Machine-learning estimates, not calculations

1. alpha-GaN, substitutional Nb on the Ga site and Ni on the Ga sublattice on neighbouring sites: estimated HSE06 (remark: shallow levels aren't counted) ε(+1/0) referenced to the valence band edge 2.46 eV
2. C-type Y2O3, 1NN complex of one Si atom in place of a host Y atom with interstitial Na: ML-predicted HSE06 (remark: shallow levels aren't counted) +2/0 charge-state transition energy above the VBM 4.39 eV
3. cuprite Cu2O, silicon replacing a copper atom paired with an oxygen vacancy: ML-HSE06 (remark: shallow levels aren't counted) position of the 0/-1 level above the VBM 1.81 eV
4. SiGe, ordered as zinc blende (the real alloy is random), Ru_Ge substitution paired with the Ge vacancy: ML-HSE06 (remark: shallow levels aren't counted) -1/-2 level, VBM-referenced 0.98 eV